Estimates, from a fitted model

For each compound: ML-estimated formation enthalpy [eV/atom]; ML-estimated volume per atom [Å³]
NaFeH₂IrS₅ -0.55 17.4
YH₆C₄ -0.25 9.1
Rb₄CdH₆ -0.24 23
ZnH₂ 0.04 11.1
K3AlCdCoF10 -3.06 14.1
Tl₂CoI₄ -0.52 38
Si₆H₆W₂S₁₃ -0.60 19.7
BaSe₆ -0.64 29